Surrogate-model predictions

Pd (001)/HfGeO4 (112) interface | ML-predicted r2SCAN+rVV10 (remark: this method failed a lab check: a work of adhesion's change between two substrates) | separation work 1.66 J/m2
tetragonal CuInS2 (101) with a cubic CoGa (110) overlayer | ML-predicted r2SCAN+rVV10 (remark: this method failed a lab check: work of separation) | ideal work of separation (W_sep) 1.29 J/m2